Surrogate-model predictions

Rb2Se(110) with a Cr3Si(110) overlayer | ML-predicted r2SCAN+rVV10 (remark: this method failed a lab check: work of separation) | ideal work of separation 1.04 J/m²
CaF2(111) with a ZrN(100) overlayer | ML-predicted r2SCAN+rVV10 (remark: this method failed a lab check: work of separation) | ideal work of separation 1.01 J/m²
ZnCN2(110) with a Sn(101) overlayer | ML-predicted r2SCAN+rVV10 (remark: this method failed a lab check: work of separation) | ideal work of separation 0.49 J/m²
Pd(001)–IrO2(100) interface | ML-predicted r2SCAN+rVV10 (remark: this method has passed no lab check, and failed one on pairs that react) | ideal work of separation 2.49 J/m²
Ca3PN(110) with a Pt(110) overlayer | ML-predicted r2SCAN+rVV10 (remark: this method failed a lab check: work of separation) | ideal work of separation 3.13 J/m²
RuAl(110) on VSi2(0001) (C40 structure) | ML-predicted r2SCAN+rVV10 (remark: this method has passed no lab check, and failed one on pairs that react) | ideal work of separation 4.53 J/m²
I41md NbP(103) on F-43m ZnSe(110) | ML-predicted r2SCAN+rVV10 (remark: this method failed a lab check: work of separation) | ideal work of separation 0.66 J/m²
P42/nmc ZrO2(101) on Fm-3m PbSe(100) | ML-predicted r2SCAN+rVV10 | ideal work of separation 0.55 J/m²
BiI3(01-12) with a VB2(10-11) overlayer | ML-predicted r2SCAN+rVV10 (remark: this method failed a lab check: work of separation) | ideal work of separation 0.72 J/m²
Lu2Si2O7(010) with a CdAs2O6(10-10) overlayer | ML-predicted r2SCAN+rVV10 | ideal work of separation 1.04 J/m²
Ta4AlC3(0001) with a TmTl(100) overlayer | ML-predicted r2SCAN+rVV10 | ideal work of separation 3.3 J/m²
Rb2O(111) with a Li2Se(111) overlayer | ML-predicted r2SCAN+rVV10 | ideal work of separation 0.59 J/m²